# Learned estimates of DFT results for possibly hypothetical materials (not first-principles results)

With ML-r2SCAN, we obtain for monoclinic CdLa2B10O19 (space group C2) an effective mass of holes of 10.9 m₀.
Calculations on triclinic Zn3Bi2MoP2S6O8 (space group P1) with ML-r2SCAN yield an effective mass of holes of 3.08 m₀.
Calculations on Ra3Nb2CoO9 (space group P-3m1) with ML-r2SCAN+U yield an effective mass of holes of 5.1 m₀.
With ML-r2SCAN, we obtain for tetragonal Ra7Sr7Cu2Si14GeO45 (space group P-42_1m) an effective mass of holes of 28.2 m₀.
With ML-r2SCAN, we obtain for tetragonal Mg2ZnF6 (space group P4_2/mnm) an effective mass of holes of 3.8 m₀.
Calculations on orthorhombic PbOI (space group Pmmn) with ML-r2SCAN+U+rVV10 yield an effective mass of holes of 0.84 m₀.
Calculations on Zr3O3N2 (space group C2) with ML-r2SCAN yield an effective mass of holes of 2.02 m₀.
With ML-r2SCAN+rVV10, we obtain for monoclinic NaAgGeS3 (space group Cc) an effective mass of holes of 1.42 m₀.
Calculations on tetragonal BaGa2Ge2Te6Se3 (space group P4/nmm) with ML-r2SCAN+rVV10 yield an effective mass of holes of 0.75 m₀.
Calculations on orthorhombic Fr4RbBr5 (space group Immm) with ML-r2SCAN+rVV10 yield an effective mass of holes of 3.3 m₀.
Calculations on hexagonal Rb4Na2BiSb (space group P-6m2) with ML-r2SCAN+rVV10 yield an effective mass of holes of 2.43 m₀.
Calculations on SrBaTiO4 (space group P212121) with ML-r2SCAN yield an effective mass of holes of 5.3 m₀.
With ML-r2SCAN+rVV10, we obtain for monoclinic NaTiO2Br (space group P2_1/m) an effective mass of holes of 1.93 m₀.
With ML-r2SCAN, we obtain for tetragonal BiB2O4Cl (space group I4_1md) an effective mass of holes of 1.95 m₀.
Calculations on orthorhombic SrCa7CdSb4P2 (space group Cmc2_1) with ML-r2SCAN+rVV10 yield an effective mass of holes of 0.52 m₀.
With ML-r2SCAN+U, we obtain for orthorhombic Ba4CdScRuMoO12 (space group Pmmn) an effective mass of holes of 4.4 m₀.
With ML-r2SCAN+rVV10, we obtain for monoclinic LaEr7NbTl7Se18 (space group P2_1) an effective mass of holes of 0.71 m₀.
With ML-r2SCAN, we obtain for Li5NbO5 (space group Pm-3m) an effective mass of holes of 1.63 m₀.
Calculations on Zr4Al3CuN4O8 (space group Pc) with ML-r2SCAN yield an effective mass of holes of 2.02 m₀.
With ML-r2SCAN, we obtain for monoclinic AlAs3O9 (space group Cc) an effective mass of holes of 5.2 m₀.
With ML-r2SCAN, we obtain for Ca2Bi2O5 (space group Pnma) an effective mass of holes of 1.55 m₀.
Calculations on orthorhombic CaLa3I11 (space group Pmma) with ML-r2SCAN yield an effective mass of holes of 1.35 m₀.
Calculations on CuIn3P2S2 (space group Fmm2) with ML-r2SCAN+rVV10 yield an effective mass of holes of 0.73 m₀.
With ML-r2SCAN, we obtain for monoclinic SbGa2O2(AsO4) (space group C2/c) an effective mass of holes of 4.0 m₀.
Calculations on triclinic RbNa2NbBr8 (space group P-1) with ML-r2SCAN+rVV10 yield an effective mass of holes of 2.73 m₀.
With ML-r2SCAN+rVV10, we obtain for monoclinic KScGeS3 (space group P2_1/m) an effective mass of holes of 0.99 m₀.
Calculations on monoclinic Ga4CuAgRh2S10 (space group Cm) with ML-r2SCAN+rVV10 yield an effective mass of holes of 1.45 m₀.
Calculations on hexagonal Be4B6O12S (space group P6_3mc) with ML-r2SCAN yield an effective mass of holes of 5.1 m₀.
Calculations on rhombohedral NaAg2AsCl6 (space group R3) with ML-r2SCAN+rVV10 yield an effective mass of holes of 3.3 m₀.
Calculations on monoclinic SrAg2F6 (space group P2_1/m) with ML-r2SCAN yield an effective mass of holes of 14.3 m₀.
Calculations on C10H14RhO12 (space group C2/c) with ML-r2SCAN+U+rVV10 yield an effective mass of holes of 9.3 m₀.
With ML-r2SCAN, we obtain for monoclinic Sn2B2O7 (space group C2/m) an effective mass of holes of 3.00 m₀.